# Learned estimates of DFT results for known or invented materials

According to ML-r2SCAN+D3, melt-quenched amorphous Si–As–Sb–Te–S (23 at.% Si, 7 at.% As, 6 at.% Sb, 54 at.% Te and 10 at.% S) (remark: a learned potential made the glass) has a ΔE_form of -0.06 eV atom⁻¹. At the ML-r2SCAN+D3 level, melt-quenched amorphous Ge–Si–Sb–Te–Se (29 at.% Ge, 13 at.% Si, 20 at.% Sb, 14 at.% Te and 24 at.% Se) (remark: a learned potential made the glass) shows a ΔE_form of -0.02 eV atom⁻¹. At the ML-r2SCAN+D3 level, melt-quenched amorphous Ge–Te–Se–S (15 at.% Ge, 52 at.% Te, 10 at.% Se and 23 at.% S) (remark: a learned potential made the glass) shows a ΔE_form of -0.02 eV atom⁻¹. According to ML-r2SCAN+D3, melt-quenched amorphous Ga–As–Te (17 at.% Ga, 25 at.% As and 58 at.% Te) (remark: a learned potential made the glass) has a ΔE_form of -0.05 eV atom⁻¹. At the ML-r2SCAN level, melt-quenched amorphous AlSrOx (Al:Sr = 93:7) (remark: a learned potential made the glass) shows a ΔE_form of -3.13 eV atom⁻¹. According to ML-r2SCAN+D3, melt-quenched amorphous Ge–Si–Sb–Te–S (39 at.% Ge, 11 at.% Si, 6 at.% Sb, 25 at.% Te and 19 at.% S) (remark: a learned potential made the glass) has a ΔE_form of -0.03 eV atom⁻¹. According to ML-r2SCAN+D3, amorphous Ge15Si6S79 (remark: a learned potential made the glass) has a ΔE_form of -0.20 eV atom⁻¹. According to ML-r2SCAN, melt-quenched amorphous silicon titanium oxynitride (Si0.89Ti0.11O1.505N0.33) (remark: a learned potential made the glass) has a ΔE_form of -2.53 eV atom⁻¹. According to ML-r2SCAN, amorphous Si96Ta4 oxynitride with 36% N (remark: a learned potential made the glass) has a ΔE_form of -2.12 eV atom⁻¹. At the ML-r2SCAN level, amorphous As89Ti11 oxynitride with 22% N (remark: a learned potential made the glass) shows a ΔE_form of -1.58 eV atom⁻¹. At the ML-r2SCAN+D3 level, amorphous Ge40As27Se17Te16 (remark: a learned potential made the glass) shows a ΔE_form of 0.03 eV atom⁻¹. At the ML-r2SCAN level, melt-quenched amorphous Si0.42Mg0.39Ta0.11La0.08Ox (remark: a learned potential made the glass) shows a ΔE_form of -3.01 eV atom⁻¹. At the ML-r2SCAN level, melt-quenched amorphous silicon scandium tantalum oxynitride (Si0.43Sc0.39Ta0.18O1.573N0.215) (remark: a learned potential made the glass) shows a ΔE_form of -2.95 eV atom⁻¹. According to ML-r2SCAN+D3, amorphous Sb28S52Te20 (remark: a learned potential made the glass) has a ΔE_form of -0.08 eV atom⁻¹. At the ML-r2SCAN level, amorphous La43As40Al17 oxide (remark: a learned potential made the glass) shows a ΔE_form of -2.94 eV atom⁻¹. According to ML-r2SCAN+D3, melt-quenched amorphous As–Te–Se (56 at.% As, 40 at.% Te and 4 at.% Se) (remark: a learned potential made the glass) has a ΔE_form of 0.12 eV atom⁻¹. At the ML-r2SCAN+D3 level, melt-quenched amorphous Ga–Ge–Si–Te–Se (23 at.% Ga, 15 at.% Ge, 20 at.% Si, 33 at.% Te and 9 at.% Se) (remark: a learned potential made the glass) shows a ΔE_form of -0.13 eV atom⁻¹. According to ML-r2SCAN+D3, melt-quenched amorphous Ge–Si–Sb–Se–S (12 at.% Ge, 7 at.% Si, 3 at.% Sb, 5 at.% Se and 73 at.% S) (remark: a learned potential made the glass) has a ΔE_form of -0.20 eV atom⁻¹. According to ML-r2SCAN, amorphous Ta43Si22Al20Sc15 oxide (remark: a learned potential made the glass) has a ΔE_form of -3.08 eV atom⁻¹. According to ML-r2SCAN, amorphous La44Y25Si24Ti7 oxynitride with 23% N (remark: a learned potential made the glass) has a ΔE_form of -3.00 eV atom⁻¹. At the ML-r2SCAN level, amorphous Se51Y38Ti11 oxynitride with 30% N (remark: a learned potential made the glass) shows a ΔE_form of -2.08 eV atom⁻¹. At the ML-r2SCAN level, amorphous As55La38Sr7 oxynitride with 8% N (remark: a learned potential made the glass) shows a ΔE_form of -2.59 eV atom⁻¹. At the ML-r2SCAN+D3 level, amorphous Sb72Se22Te6 (remark: a learned potential made the glass) shows a ΔE_form of -0.04 eV atom⁻¹. According to ML-r2SCAN+D3, amorphous As34Bi66 (remark: a learned potential made the glass) has a ΔE_form of -0.21 eV atom⁻¹. At the ML-r2SCAN+D3 level, amorphous Ge28As7Si8Te50Se7 (remark: a learned potential made the glass) shows a ΔE_form of 0.03 eV atom⁻¹. According to ML-r2SCAN, melt-quenched amorphous silicon lanthanum oxynitride (Si0.92La0.08O1.425N0.356) (remark: a learned potential made the glass) has a ΔE_form of -2.53 eV atom⁻¹. According to ML-r2SCAN+D3, melt-quenched amorphous Si–As–S (6 at.% Si, 12 at.% As and 82 at.% S) (remark: a learned potential made the glass) has a ΔE_form of -0.09 eV atom⁻¹. According to ML-r2SCAN, amorphous La43Si30Al27 oxide (remark: a learned potential made the glass) has a ΔE_form of -3.37 eV atom⁻¹. At the ML-r2SCAN level, amorphous Si70Mg21Y9 oxynitride with 22% N (remark: a learned potential made the glass) shows a ΔE_form of -2.53 eV atom⁻¹. At the ML-r2SCAN+D3 level, melt-quenched amorphous Zn–Sb–Se–S (11 at.% Zn, 20 at.% Sb, 48 at.% Se and 21 at.% S) (remark: a learned potential made the glass) shows a ΔE_form of -0.19 eV atom⁻¹. According to ML-r2SCAN, amorphous As67Y20Sc13 oxynitride with 35% N (remark: a learned potential made the glass) has a ΔE_form of -1.87 eV atom⁻¹. According to ML-r2SCAN+D3, amorphous Ge38As21S41 (remark: a learned potential made the glass) has a ΔE_form of -0.10 eV atom⁻¹.